HfTa3Ga3Au (P-3m1) / ML-r2SCAN / negative of the ratio of the real to the imaginary part of the permittivity at 633 nm: 0.00
La2IrMn2 (C2/m) / ML-r2SCAN / negative of the ratio of the real to the imaginary part of the permittivity at 633 nm: 0.08
YbMg4 (I4/m) / ML-r2SCAN / negative of the ratio of the real to the imaginary part of the permittivity at 633 nm: 1.22
Ca2Ti3IrSi4 (P-4m2) / ML-r2SCAN / negative of the ratio of the real to the imaginary part of the permittivity at 633 nm: 0.02
Ca5Ga2Rh3Sn (Cm) / ML-r2SCAN / negative of the ratio of the real to the imaginary part of the permittivity at 633 nm: 0.24
Y3MgPd2 (Cmmm) / ML-r2SCAN / negative of the ratio of the real to the imaginary part of the permittivity at 633 nm: 0.33
NiAg8 (I4/mmm) / ML-r2SCAN / negative of the ratio of the real to the imaginary part of the permittivity at 633 nm: 1.57
SrHg3 (P63/mmc) / ML-r2SCAN / negative of the ratio of the real to the imaginary part of the permittivity at 633 nm: 0.62
La8Ge2Sb (C2/m) / ML-r2SCAN / negative of the ratio of the real to the imaginary part of the permittivity at 633 nm: 0.21
Hf6Zn2GePt4Au4 (Imm2) / ML-r2SCAN / negative of the ratio of the real to the imaginary part of the permittivity at 633 nm: 0.00
Li2AcNi2AsRh3 (P4/nmm) / ML-r2SCAN / negative of the ratio of the real to the imaginary part of the permittivity at 633 nm: 0.17
La2Ta3Fe3Ge4 (P63/mmc) / ML-r2SCAN / negative of the ratio of the real to the imaginary part of the permittivity at 633 nm: 0.00
SrPt2Au (R-3m) / ML-r2SCAN / negative of the ratio of the real to the imaginary part of the permittivity at 633 nm: 0.24
CaIrPdSn2 (P4/nmm) / ML-r2SCAN / negative of the ratio of the real to the imaginary part of the permittivity at 633 nm: 0.72
LaNi2Au9 (P6/mmm) / ML-r2SCAN / negative of the ratio of the real to the imaginary part of the permittivity at 633 nm: 0.36
FeZn2Ru (P4/mmm) / ML-r2SCAN / negative of the ratio of the real to the imaginary part of the permittivity at 633 nm: 0.10
MgPtZn (P4/nmm) / ML-r2SCAN / negative of the ratio of the real to the imaginary part of the permittivity at 633 nm: 1.21
InSbBi2 (Fm-3m) / ML-r²SCAN+rVV10 / negative of the ratio of the real to the imaginary part of the permittivity at 633 nm: 1.65
ScTiCr4 (F-43m) / ML-r2SCAN / negative of the ratio of the real to the imaginary part of the permittivity at 633 nm: 0.17
BaPd3Ge (Imma) / ML-r2SCAN / negative of the ratio of the real to the imaginary part of the permittivity at 633 nm: 0.01
Mn2Ni5Sr12 (R-3m) / ML-r2SCAN / negative of the ratio of the real to the imaginary part of the permittivity at 633 nm: 0.29
MgAg2Ga5 (Immm) / ML-r2SCAN / negative of the ratio of the real to the imaginary part of the permittivity at 633 nm: 1.00
Sc2Ge4Al3 (Cmce) / ML-r2SCAN / negative of the ratio of the real to the imaginary part of the permittivity at 633 nm: 0.07
Ti3Zn2Ni14IrRu2 (C2/m) / ML-r2SCAN / negative of the ratio of the real to the imaginary part of the permittivity at 633 nm: 0.18
LaCoNi2 (Fm-3m) / ML-r2SCAN / negative of the ratio of the real to the imaginary part of the permittivity at 633 nm: 0.14
Y3Ni2Al7 (R-3m) / ML-r2SCAN / negative of the ratio of the real to the imaginary part of the permittivity at 633 nm: 0.00
Sr2Ba2Pt15 (R-3m) / ML-r2SCAN / negative of the ratio of the real to the imaginary part of the permittivity at 633 nm: 0.24
Sr5Nd6Y6TaO7 (Fm-3m) / ML-r²SCAN+rVV10 / negative of the ratio of the real to the imaginary part of the permittivity at 633 nm: 0.28
Sc2Ni3Ag5Pd3Pt2Au5 (I4/mmm) / ML-r2SCAN / negative of the ratio of the real to the imaginary part of the permittivity at 633 nm: 0.29
Y3Mg7Ru (P63/mmc) / ML-r2SCAN / negative of the ratio of the real to the imaginary part of the permittivity at 633 nm: 0.82
SrRh5Ge2 (Immm) / ML-r2SCAN / negative of the ratio of the real to the imaginary part of the permittivity at 633 nm: 0.25
BaAu4In2Al (R3) / ML-r2SCAN / negative of the ratio of the real to the imaginary part of the permittivity at 633 nm: 0.39